Surrogate-model predictions

According to surrogate r²SCAN+rVV10, PbFCl-type BaHCl(001) on hexagonal CrSi₂(101̄0) has a work of separation of 0.73 J/m².
According to surrogate r²SCAN+rVV10, R-3m KPrO2(0001) on P4/nmm SnO(001) has a work of separation of 0.23 J/m².
At the surrogate r²SCAN+rVV10 level, tetragonal Ti₅Se₄(100) on cubic C(110) (remark: this method failed a lab check: work of separation) shows a work of separation of 2.87 J/m².
According to surrogate r²SCAN+rVV10, hexagonal NiSb(101̄0) on fcc Ag(111) has a work of separation of 1.38 J/m².
According to surrogate r²SCAN+rVV10, orthorhombic ZrSi(010) on orthorhombic MoO₃(100) (remark: this method failed a lab check: work of separation) has a work of separation of 1.41 J/m².
At the surrogate r²SCAN+rVV10 level, tetragonal Ta₂B(001) on MAX-phase Zr₂InN(0001) shows a work of separation of 4.63 J/m².
According to surrogate r²SCAN+rVV10, monoclinic TaTe₂(201̄) on oP₁₀-CrB₄(001) has a work of separation of 1.06 J/m².
According to surrogate r²SCAN+rVV10, cubic ScAuSn(100) on orthorhombic RuAs₂(101) has a work of separation of 2.29 J/m².
According to surrogate r²SCAN+rVV10, orthorhombic BaBr₂(001) on rhombohedral Al₄C₃(0001) has a work of separation of 0.41 J/m².
According to surrogate r²SCAN+rVV10, fcc Au(111) on tetragonal SrO₂(001) (remark: this method failed a lab check: work of separation) has a work of separation of 0.68 J/m².
According to surrogate r²SCAN+rVV10, TaN(101̄1) (P6̄m2) on orthorhombic PtSi(101) has a work of separation of 3.68 J/m².
At the surrogate r²SCAN+rVV10 level, orthorhombic CuTe(001) on cubic KMgF₃(100) (remark: this method failed a lab check: work of separation) shows a work of separation of 0.22 J/m².
At the surrogate r²SCAN+rVV10 level, C15 NdMg₂(111) on cubic InP(110) (remark: this method failed a lab check: work of separation) shows a work of separation of 1.97 J/m².
At the surrogate r²SCAN+rVV10 level, antifluorite Na₂O(111) on cubic ZnS(111)A shows a work of separation of 1.08 J/m².
According to surrogate r²SCAN+rVV10, WC-type ZrTe(112̄0) on TaN(101̄1) (P6̄m2) has a work of separation of 2.75 J/m².
According to surrogate r²SCAN+rVV10, Fm-3m PbF2(110) on Fm-3m SrCl2(110) has a work of separation of 0.54 J/m².